| Formula | Space group | Case | Method | Remark | Result |
|---|---|---|---|---|---|
| Ba3W2O9 | R-3c | Cu on Ba's site, in the growth that favours it most | ML-r2SCAN with HSE06 band edges | further charges may be stable | defect formation energy of the +1 charge state for EF at the valence band edge 0.42 eV |
| ordered LaGe0.5Si0.5 | #11 | - | ML-DFT (r2SCAN) | - | stiffness matrix element C11 123 GPa |
| LaTi2Al2InO10 | #55 | evaluated at temperature T = 300 K | ML-r2SCAN+U | - | κL along c 4.7 W/m-K |
| Y3RhIr2In3 | #189 | - | ML-DFT (r2SCAN) | - | interband imaginary permittivity ε″ at 1.25 eV 27.7 |
| IrSi(011) covered by Cu3Au(111) | - | - | ML-r2SCAN+rVV10 | this method failed a lab check | θc 41 degrees |
| Cs2HgMnCl6 | #8 | - | ML-r2SCAN+U+rVV10 | - | energy offset ΔE to the next same-spin valence band 0.344 eV |
| TiW3Ir8 | #156 | - | ML-DFT (r2SCAN) | - | electronic density of states N(EF) with SO coupling 0.587 per eV per atom |
| Mg4Cd10SnTe19Se | P-1 | - | ML-hybrid DFT (HSE06) | - | estimated direct band gap 1.11 eV |
| Fr5Li5Ca2Mg3O10 | #119 | - | ML-DFT (r2SCAN) | - | r2SCAN gap without SOC 3.27 eV |
| Ti2GaSi | #123 | - | ML-DFT (r2SCAN) | - | stiffness matrix element C44 111.3 GPa |
| LaMgNi6 | #123 | - | ML-DFT (r2SCAN) | - | interband imaginary permittivity ε″ at 0.5 eV 64 |
| Ir3Au6Zn5 | #71 | - | ML-r2SCANh | - | mean atomic volume 15.5 A^3/atom |
| TlHg2Cl5 | #140 | - | ML-r2SCAN+rVV10 | - | estimated smallest direct gap including spin–orbit coupling (SOC) 3.03 eV |
| TaAu9V2 | #123 | - | ML-DFT (r2SCAN) | - | interband imaginary permittivity ε″ at 2 eV 18.0 |
| PtZn2Ga | C2/m | - | ML-DFT (r2SCAN) | - | reflectance at 633 nm 54.1 % |
| CuAg | #123 | - | ML-DFT (r2SCAN) | - | transverse acoustic velocity 1.76 km s⁻¹ |
| ThSe (thorium monoselenide) | #109 | - | ML-hybrid DFT (HSE06) | - | estimated electronic band gap Eg with SOC included 0.00 eV |
| CuNi3Te18Ir3Os3 | #148 | - | ML-DFT (r2SCAN) | - | R_min at the reflectivity dip 45.9 % |
| RaZnTeSe | #63 | - | ML-r2SCAN with spin–orbit coupling | - | hole-band spin splitting 0.00 meV |
| ScErC | #14 | - | ML-DFT (r2SCAN) | - | density of states at the Fermi level 0.456 per eV per atom |
| NiAl3Ge3 | #164 | - | ML-DFT (r2SCAN) | - | energy of zero-point lattice vibrations 38.1 meV/atom |
| La2ScIn16Ag7 | #166 | - | ML-DFT (r2SCAN) | - | real part of the dielectric function at 633 nm -16.8 |
| C5H12F5N2P | #9 | - | ML-r2SCAN+rVV10 shifted to the HSE06 gap | - | birefringence at 589 nm 0.124 |
| Ti24Ir4PdPt3 | #13 | - | ML-DFT (r2SCAN) | - | reflectance at 450 nm 50.7 % |